The ML-estimated dielectric constant of MgZrP2O8 is 8.1 (room temperature).
SnS1.85Te0.15; ML-estimated band-gap energy; 1.68 electron volts